In2ScSi (space group Cmcm)
functional: ML-r2SCAN
minimum unscreened plasma energy over polarizations: 3.7 eV

Y$_{4}$Hf$_{6}$Tl$_{3}$B$_{3}$H$_{3}$ (space group Pm)
functional: ML-r2SCAN
optical reflectivity R at 633 nm: 48 %

Sn4RhZn3 (space group Pmm2)
functional: ML-r2SCAN
lowest plasmon energy: 14 eV

CsLi2Mn2V2S7 (space group P21)
functional: ML-r2SCAN+rVV10 shifted to the HSE06 gap
refractive index n in the crystallographic c direction at λ = 589 nm: 2.6

FeSi(NO$_{3}$)$_{2}$ (space group P$\bar{1}$)
functional: ML-r2SCAN+U
phonon free energy at 200 K: 94 meV atom⁻¹

SrTeO$_{4}$ (space group I4$_{1}$/a)
functional: ML-r2SCAN
E(VB) − E(VB−1): 0.00 eV

DyAuSn(100) surface (space group F$\bar{4}$3m)
functional: ML-r2SCAN
scalar surface stress ½ Tr f (positive if tensile): 0.4 N/m

Mg6Ir2Fe (space group C2/m)
functional: ML-r2SCAN
SOC-corrected cohesive energy: 3.2 eV per atom

Li$_{3}$Cr$_{2}$VO$_{6}$ (space group C2/m)
functional: ML-r2SCAN+U
elastic tensor component C$_{66}$: 107 GPa

BaPbGe$_{3}$O$_{9}$ (space group P$\bar{6}$c2)
functional: ML-GW (G0W0 from r2SCAN)
predicted spin-orbit-corrected direct band-gap energy: 4.7 eV

K$_{3}$CdPu$_{2}$O$_{9}$ (space group Cm)
functional: ML-HSE06
maximum local magnetic moment: 1.4 μ_B

Rb$_{3}$NiO$_{2}$ (space group P4$_{2}$/mnm)
functional: ML-r2SCAN+rVV10
E$_{coh}$ per atom: 3.3 eV per atom

K3ThU7H14Cl21 (space group R-3m)
functional: ML-r2SCAN+rVV10 shifted to the HSE06 gap
refractive index n (λ = 589 nm): 1.9

La$_{5}$Pd$_{4}$Mn (space group P4/mmm)
functional: ML-r2SCAN
elastic tensor component C$_{13}$: 53 GPa

ZrMnAl$_{2}$ (space group R$\bar{3}$m)
functional: ML-r2SCAN
plasma frequency along the direction where it is lowest: 1.9 eV

CaZnPF (space group P4/nmm)
functional: ML-r2SCAN
E$_{coh}$ per atom: 4.1 eV per atom